Estimates, from a fitted model

> what's the room-temperature ML-estimated Debye temperature θ_D of CsOs0.6Mo1.4O6 (cesium osmium molybdenum oxide) (No. 227)?
351 K
If I recall correctly, Li0.86Ag0.14InSe2 (lithium silver indium selenide) has an ML-estimated total thermal conductivity of 2.0 W/(m K).
CsSmTe2 (cesium samarium telluride) (No. 166) (room temperature) — ML-estimated Debye θ: 150 K
In contrast, ScAu5 intermetallic has an ML-estimated formation energy of -0.42 eV atom⁻¹.
Worth remembering: BaGa4Se6.97S0.03 has an ML-estimated band gap of 2.55 eV.
LaMn3Ge9 (lanthanum manganese germanide) is characterized by an ML-estimated Debye θ of 364 K.
ZrMoCo (RT): ML-estimated bulk modulus = 170 GPa
We note that KVH2O4 has an ML-estimated band gap of 3.10 eV.